Neural-network predictions for real and hypothetical materials (not simulated directly):

We ran ML-DFT-r2SCAN on the interface between NiRh and Al2O3, interfacial oxygen 2 nm⁻² (remark: a learned potential made the glass; this method failed a lab check) and found that its effective work function is 5.07 eV.
When the interface between Fe and ZrO2 is calculated with ML-DFT-r2SCAN (remark: a learned potential made the glass; this method failed a lab check), the effective work function is 4.28 eV.
When the interface between crystalline Nb3TaC4 and Al2O3 is calculated with ML-DFT-r2SCAN (remark: a learned potential made the glass; this method failed a lab check), the effective work function is 3.97 eV.
When the interface between crystalline Lu3Mg and ZrO2 is calculated with ML-DFT-r2SCAN (remark: a learned potential made the glass; this method failed a lab check), the effective work function is 3.50 eV.
We ran ML-DFT-r2SCAN on the interface between largely disordered Sr3Nb and HfSiO4 (remark: a learned potential made the glass; this method failed a lab check) and found that its effective work function is 3.59 eV.
When AuGa on amorphous Al2O3 with 7 O/nm² between them is calculated with ML-DFT-r2SCAN (remark: a learned potential made the glass; this method failed a lab check), the effective work function is 5.33 eV.
We ran ML-DFT-r2SCAN on Mo3Re on amorphous HfO2 with 7 O/nm² between them (remark: a learned potential made the glass; this method failed a lab check) and found that its effective work function is 4.45 eV.
We ran ML-DFT-r2SCAN on Tl3Y on amorphous Al2O3 (remark: a learned potential made the glass; this method failed a lab check) and found that its effective work function is 3.60 eV.